{"compound": "ScInSe2", "space_group": "#156", "method": "ML-r2SCAN shifted to the HSE06 gap", "direct absorption onset at α = 1 μm⁻¹ [eV]": 2.0}
{"compound": "SnZn2Y3", "space_group": "#164", "method": "ML-DFT-r2SCAN", "imaginary part of the relative permittivity at 633 nm": 24}
{"compound": "In4Pd2LaSr", "space_group": "#38", "method": "ML-DFT-r2SCAN", "maximum plasma frequency [eV]": 3.8}
{"compound": "EuBr2", "space_group": "#62", "method": "ML-r2SCAN+rVV10 and HSE06", "intensity of the strongest IR band [km/mol]": 67}